Neural-network predictions for known or invented materials (not calculations)

film of InGaN2(010) [wurtzite (10-10)] on AlGaN2(100) [wurtzite (11-20)] by ML-r2SCAN+rVV10 with HSE06 band edges -> band offset VBM(InGaN2) − VBM(AlGaN2) 0.65 eV
hexagonal Hf6NiAl2 [P-62m, hexagonal] by ML-DFT-r2SCAN -> E_f -0.35 eV per atom
a-In–Al–O–N (38 at.% In, 5.7 at.% Al, 37.7 at.% O and 18.6 at.% N) by ML-r2SCAN+rVV10 (remark: a learned potential made the glass) -> density 6.48 g/cm^3
rhombohedral Th6CSb3 [R3, rhombohedral], (11-23)-oriented surface by ML-DFT-r2SCAN -> specific surface energy 1.05 J/m²
orthorhombic CaNi4Si2 [Pnma, orthorhombic], (001)-oriented surface by ML-DFT-r2SCAN -> electron work function 3.23 eV
a-GeSiSe (atomic ratio Ge:Si:Se = 27:6:67) by ML-r2SCAN+D3 (remark: a learned potential made the glass) -> E_form -0.21 eV per atom
cubic Cs2NaBiF6 [Fm-3m, cubic] by ML-r2SCAN+U -> K0 39.1 GPa
YxBi1−xScO3 (x = 0.5)–BaxSr1−xTiO3 (x = 0.5) heterointerface (substrate: KTaO3(001)) by an ML model of a dielectric-dependent hybrid + SOC (remark: this method failed a lab check) -> band offset CBM(Ba0.5Sr0.5TiO3) − CBM(Y0.5Bi0.5ScO3) -1.60 eV
monoclinic ordered W0.5Mo0.5SeS [Pm, monoclinic], (10-1)-oriented surface by ML-r2SCAN+rVV10 -> specific surface energy 1.15 J/m²
Sc3Ir4Al [Pmmm], (010) surface by ML-DFT-r2SCAN -> specific surface energy 2.14 J/m²
Be2GeSiAs4 [Cc] by ML-r2SCAN+rVV10 (remark: without LO-TO splitting) -> maximum zone-center phonon frequency (no LO-TO splitting) 571 1/cm
crystalline Ag3Ru on amorphous ZrO2 by ML-DFT-r2SCAN (remark: a learned potential made the glass; this method failed a lab check) -> Φm,eff 4.35 eV